At the ML-r²SCAN level, InO6ScTe (P312) (at 300 K) shows a lattice thermal conductivity without isotope scattering of 11.8 W m-1 K-1.

At the ML-r2SCAN+rVV10 level, BGaAs2 (I-42d) (temperature: 300) shows a lattice contribution to the thermal conductivity at 300 K (directional average, single isotope per element, r2SCAN + BTE) of 54 W m-1 K-1.

According to ML-r2SCAN+rVV10, C17H14S (P-1) (temperature: 300) has a lattice contribution to the thermal conductivity at 300 K (directional average, single isotope per element, r2SCAN + BTE) of 1.70 W m-1 K-1.

According to ML-r2SCAN+U, F7Mn2Mo (C222_1) (at 300 K) has a lattice thermal conductivity without isotope scattering of 2.31 W m-1 K-1.

According to ML-r2SCAN+rVV10, C6H4F2N2NiO (P2/c) (at 300 K) has a lattice thermal conductivity without isotope scattering of 2.76 W m-1 K-1.

At the ML-r²SCAN level, O12Sc2Sn3Te (Cmm2) (temperature: 300) shows a lattice contribution to the thermal conductivity at 300 K (directional average, single isotope per element, r2SCAN + BTE) of 20.9 W m-1 K-1.

At the ML-r2SCAN+U level, Nb2O9Ra3V (P-3m1) (at 300 K) shows a lattice thermal conductivity without isotope scattering of 6.9 W m-1 K-1.

According to ML-r²SCAN, Al2O5Pb (Cmcm) (at 300 K) has a lattice thermal conductivity without isotope scattering of 4.5 W m-1 K-1.

According to ML-r²SCAN, Ca2SrTeO6 (C2/m) (at 300 K) has a lattice thermal conductivity without isotope scattering of 2.91 W m-1 K-1.

At the ML-r2SCAN+U level, BaLi12Mn7O43P11 (P2_1) (at 300 K) shows a lattice thermal conductivity without isotope scattering of 1.98 W m-1 K-1.

According to ML-r2SCAN+rVV10, GePS4 (C2/m) (at 300 K) has a lattice thermal conductivity without isotope scattering of 4.0 W m-1 K-1.

At the ML-r²SCAN level, Ca4N3SSb (Cmcm) shows a lattice contribution to the thermal conductivity at 300 K (directional average, single isotope per element, r2SCAN + BTE) of 4.6 W m-1 K-1.

According to ML-r²SCAN, lead metaborate (PbB2O4) (Pbcn) (at 300 K) has a lattice thermal conductivity without isotope scattering of 2.61 W m-1 K-1.

According to ML-r2SCAN+rVV10, ordered Mg0.5Zn0.5SnSb2 (I-4) has a lattice contribution to the thermal conductivity at 300 K (directional average, single isotope per element, r2SCAN + BTE) of 9.1 W m-1 K-1.

According to ML-r²SCAN, magnesium titanate (MgTiO3) (P2_1/c) has a lattice contribution to the thermal conductivity at 300 K (directional average, single isotope per element, r2SCAN + BTE) of 7.0 W m-1 K-1.

According to ML-r²SCAN, MgO8Tc2 (P-3m1) has a lattice contribution to the thermal conductivity at 300 K (directional average, single isotope per element, r2SCAN + BTE) of 2.01 W m-1 K-1.

At the ML-r2SCAN+rVV10 level, ordered K2NaAl0.5In0.5AsP (Ibam) (temperature: 300) shows a lattice contribution to the thermal conductivity at 300 K (directional average, single isotope per element, r2SCAN + BTE) of 1.19 W m-1 K-1.

According to ML-r²SCAN, Ba3MgP2Sb2Sn (P-1) has a lattice contribution to the thermal conductivity at 300 K (directional average, single isotope per element, r2SCAN + BTE) of 1.16 W m-1 K-1.

According to ML-r2SCAN+rVV10, NSbSc2Se3 (P-3m1) (at 300 K) has a lattice thermal conductivity without isotope scattering of 4.1 W m-1 K-1.

At the ML-r2SCAN+rVV10 level, Hg2Se3Zn (Cc) (at 300 K) shows a lattice thermal conductivity without isotope scattering of 0.50 W m-1 K-1.

According to ML-r²SCAN, KZrC3N5 (P42/mnm) (at 300 K) has a lattice thermal conductivity without isotope scattering of 1.29 W m-1 K-1.

At the ML-r²SCAN level, BaCe2CoS5 (I4/mcm) (at 300 K) shows a lattice thermal conductivity without isotope scattering of 1.29 W m-1 K-1.

At the ML-r2SCAN+rVV10 level, ZnGaSbS (C2/c) (at 300 K) shows a lattice thermal conductivity without isotope scattering of 9.7 W m-1 K-1.

At the ML-r²SCAN level, Au3GaLa3Sb3 (C2) shows a lattice contribution to the thermal conductivity at 300 K (directional average, single isotope per element, r2SCAN + BTE) of 1.42 W m-1 K-1.